Output of a DFT surrogate for known or invented materials (not first-principles results)

[ML-r2SCAN+rVV10] a-SiAlBOx (Si:Al:B = 69:21:10) (remark: a learned potential made the glass): density ρ = 2.27 g/cm³
[ML-r2SCAN+rVV10 with HSE06 band edges] Al (111) coating on lithium niobate-type LiNbO3 (11−20): electron injection barrier = 0.59 eV